ML estimates for real and hypothetical materials (not calculations):

* ZnTe/Mg0.1875Zn0.8125O on ZnO(10−10): ML-HSE06 + SOC (remark: this method failed a lab check) electron barrier from the first layer into the second layer -0.7 eV
* InP0.625As0.375/In0.125Al0.875As0.125Sb0.875 heterostructure (substrate: GaSb(001)): ML-HSE06 + SOC (remark: this method failed a lab check) electron barrier from the first layer into the second layer 1.1 eV
* Cd0.75Hg0.25Se/Al0.8125In0.1875Sb heterostructure (substrate: InP(001)): ML-HSE06 + SOC (remark: this method failed a lab check) electron barrier from the first layer into the second layer 1.2 eV
* GaAs/Zn0.3125Cd0.625Mg0.0625S heterostructure (substrate: GaAs(001)): ML-HSE06 + SOC (remark: this method failed a lab check) electron barrier from the first layer into the second layer -0.3 eV
* CdSe/Cd0.875Hg0.125Se heterostructure (substrate: ZnTe(001)): ML-HSE06 + SOC (remark: this method failed a lab check) electron barrier from the first layer into the second layer -0.2 eV
* Ge0.59375Si0.40625/ZnS0.5Se0.25Te0.25 heterostructure (substrate: Ge(110)): ML-HSE06 + SOC (remark: this method failed a lab check) electron barrier from the first layer into the second layer 0.2 eV
* Ga0.3125In0.6875As/Mg0.75Cd0.25Se heterostructure (substrate: In0.25Ga0.75As(001)): ML-HSE06 + SOC (remark: this method failed a lab check) electron barrier from the first layer into the second layer 0.8 eV
* GaSb/In0.25Al0.75As0.1875Sb0.8125 heterostructure (substrate: InAs0.5625Sb0.4375(001)): ML-HSE06 + SOC (remark: this method failed a lab check) electron barrier from the first layer into the second layer 0.6 eV
* Ga0.6875Al0.3125As/In0.0625Al0.125Ga0.8125As heterostructure (substrate: GaAs(001)): ML-HSE06 + SOC (remark: this method failed a lab check) electron barrier from the first layer into the second layer -0.2 eV
* Ga0.5625In0.4375Sb/InP heterostructure (substrate: In0.125Al0.875Sb(001)): ML-HSE06 + SOC (remark: this method failed a lab check) electron barrier from the first layer into the second layer -0.3 eV
* In0.3125Ga0.6875As0.1875Sb0.8125/InAs heterostructure (substrate: GaSb(110)): ML-HSE06 + SOC (remark: this method failed a lab check) electron barrier from the first layer into the second layer -0.6 eV
* In0.6875Ga0.3125As0.0625P0.75Sb0.1875/Hg0.5Cd0.5S on In0.625Al0.375As(001): ML-HSE06 + SOC (remark: this method failed a lab check) electron barrier from the first layer into the second layer -0.6 eV